Estimated by a model fitted to DFT

Within surrogate DFT-HSE06, the Al–Ge complex (AlC–GeSi) in 4H-SiC is found to have an E_bind (isolated defects minus complex) for neutral pair from neutral constituents of 0.14 eV.

The Mo–O complex (Mo_Hf–O_i) in polar orthorhombic HfO2 [Pca21, orthorhombic] was studied in estimated DFT-HSE06 (remark: shallow levels aren't counted), where its (0/−) charge transition level above the VBM equals 3.17 eV.